Surrogate-model predictions

Crystal  Functional  W_sep [J/m²]
Im-3m W(110) on Cmcm TaB(010)  estimated r2SCAN+rVV10  6.37